| formula | theory | remark | result |
|---|---|---|---|
| Cd(0001) deposited on LiTaO3(10−10) | ML-r²SCAN+rVV10 with HSE06 band edges | - | n-type Schottky barrier height 0.94 eV |
| amorphous SiO2/HfO2 with an oxide layer of 75% Ba and 25% Mo | ML-r²SCAN | a learned potential made the glass; this method failed a lab check; the HfO2 is largely crystalline | change in threshold voltage -1.148 V |